* interface of GaSb with Zn0.4375Cd0.5Mg0.0625Se on a (001) Zn0.625Cd0.375Se substrate: ML-HSE06 with spin–orbit coupling (remark: this method failed a lab check) barrier height for holes going from GaSb to Zn0.4375Cd0.5Mg0.0625Se 1.8 eV
* interface of GaAs1−xSbx (x = 0.375) with CdSe1−xTex (x = 0.25) on a (001) ZnSe substrate: ML-HSE06 with spin–orbit coupling (remark: this method failed a lab check) barrier height for holes going from GaAs0.625Sb0.375 to CdSe0.75Te0.25 0.7 eV